Surrogate-model predictions

Ag migration by the vacancy mechanism in ZrO2 (space group P21/c) (monoclinic, on Zr's site, paired with a vacancy of Zr, charge -6) was studied in surrogate HSE06, where its migration barrier equals 2.33 eV.
Within ML-estimated r2SCAN, Re migration by the vacancy mechanism in InP (space group F-43m) (zinc-blende, on In's site, paired with a vacancy of In, charge -2) is found to have a migration barrier of 2.06 eV.
In hopping between interstitial positions in polar orthorhombic hafnium dioxide (triply positive) was studied in surrogate HSE06, where its migration barrier equals 2.1 eV.
Co migration by the interstitial mechanism in Ga2O3 (space group C2/m) (β-phase, charge +2) was studied in estimated r2SCAN, where its migration barrier equals 0.28 eV.
Within ML-estimated r2SCAN, vacancy-mediated Y diffusion on the C sublattice in 4H-carborundum (doubly negative) is found to have a migration barrier of 4.66 eV.